Provenance: each value below was estimated by a machine-learned model emulating the named method, and none was calculated or measured. Some random noise has been added.

Modelling Mn at an interstitial site trapped by the vacancy-centred SnV cluster in germanium (remark: all defects neutral) with estimated HSE06, one finds that the binding energy of the added interstitial is 2.9 eV.
In the estimated HSE06 description of Sn substituting for Ge as a nearest neighbour of substitutional H on the Ge site in germanium, the binding energy (energy released when two neutral defects form a neutral pair) is about 0.39 eV.
The estimated HSE06 number for the capture energy (drop in energy on adding one neutral interstitial to the neutral cluster) of a complex of one vacancy and one Be on adjoining lattice sites in germanium with one Ru atom in an interstitial position attached is about 3.7 eV.
Estimated HSE06 puts the interstitial trapping energy for the In2V complex in Ge (Fd-3m) after capturing the Ta_i defect (remark: all defects neutral) at 2.3 eV.
The short answer is that the estimated HSE06 binding energy (neutral pair relative to its separate neutral parts, positive if bound) for the 1NN complex of the Cu interstitial with the Fe_Si substitutional defect in silicon is 1.79 eV.
In estimated HSE06, the defect-pair binding energy (all species neutral, positive for attraction) associated with the Se_Ge substitutional defect with the Al_Si substitutional defect as its nearest neighbour in SiGe is about 2.03 eV.
The estimated HSE06 data give the neutral-pair binding energy (positive when the pair is more stable than its separate neutral parts) for interstitial F paired with Cu substituting for Si at nearest-neighbour distance in SiGe, ordered as zinc blende (the real alloy is random) as 0.91 eV.
The predicted total cluster binding energy for the C2PV cluster in silicon (remark: all defects neutral), using estimated HSE06, is 2.6 eV.
We consider the vacancy-centred As4V cluster in Si, for which the estimated HSE06 total binding energy (energy released on assembling the neutral cluster from isolated neutral defects) is 7.2 eV.
The estimated HSE06 data give the pairwise binding energy for Sn on the Ge sublattice next to an interstitial Hf atom in germanium (remark: all defects neutral) as 0.4 eV.
The estimated HSE06 data give the pairwise binding energy for the 1NN complex of a single Pt interstitial with Li on a host lattice site in germanium (remark: all defects neutral) as 3.3 eV.
Entry for the Mo interstitial immediately neighbouring Ni substituting for Ge in germanium: estimated HSE06 neutral-state binding energy = 2.0 eV.
Entry for a complex of a single F atom replacing Ge and interstitial Ni at nearest-neighbour separation in SiGe, ordered as zinc blende (the real alloy is random): estimated HSE06 binding energy (energy released when two neutral defects form a neutral pair) = about 2.53 eV.
Result for a monovacancy with two S and one In substituted in its first shell in Ge (remark: all defects neutral), estimated HSE06 level, total vacancy-dopant binding energy: 5.7 eV.
In the case of the nearest-neighbour configuration of the Nb_i defect and a vacancy in silicon, the neutral complex binding energy from estimated HSE06 is about 2.7 eV.
According to estimated HSE06, the binding energy (drop in energy from two distant neutral defects to one neutral pair) for substitutional Na on the Ge site as a nearest neighbour of substitutional Au on the Si site in SiGe (F-43m) equals about 1.7 eV.
For the first-neighbour pair formed by Na at a site normally held by Ge and Co at an interstitial site in Ge, estimated HSE06 gives the binding energy (separated minus paired, all defects neutral) as about 2.20 eV.
The estimated HSE06 result for the pair stabilization energy (energy saved by combining two neutral defects into a neutral complex) of a pair of adjacent defects in germanium comprising the Pd interstitial and the W_i defect is 1.0 eV.
